Compound; Theory; Remark; Work of separation [J/m²]
Sr(OH)₂ in bilayer form; ML-r2SCAN+rVV10; this method failed a lab check; 0.477
TiO in bilayer form; ML-r2SCAN+rVV10; this method failed a lab check; 0.436
OsOI₂ in bilayer form; ML-r2SCAN+rVV10; this method failed a lab check; 0.296
bilayer Ga2Te5; ML-r2SCAN+rVV10; this method failed a lab check; 0.280